{"compound": "Sc8CTe3S3", "space_group": "R-3m", "method": "ML-r2SCAN meta-GGA", "hydrostatic bulk modulus [GPa]": 79}